# Neural-network predictions for known or invented materials

Task: estimate the ML-r2SCAN+rVV10 result for (HfO$_2$)$_{0.907}$(Lu$_2$O$_3$)$_{0.093}$ glass (remark: a learned potential made the glass).
Answer: formation energy -3.75 eV per atom

Q: What does ML-r2SCAN+rVV10 give for (GeO$_2$)$_{0.883}$(Al$_2$O$_3$)$_{0.117}$ glass (remark: a learned potential made the glass)?
A: The formation energy is -1.98 eV per atom.

Task: estimate the ML-r2SCAN+rVV10 result for (Al$_2$O$_3$)$_{0.869}$(TeO$_2$)$_{0.131}$ glass (remark: a learned potential made the glass).
Answer: formation energy -3.07 eV per atom

Task: estimate the ML-r2SCAN+rVV10 result for Ge$_{16}$Sb$_{10}$Te$_{74}$ glass (remark: a learned potential made the glass).
Answer: formation energy 0.07 eV per atom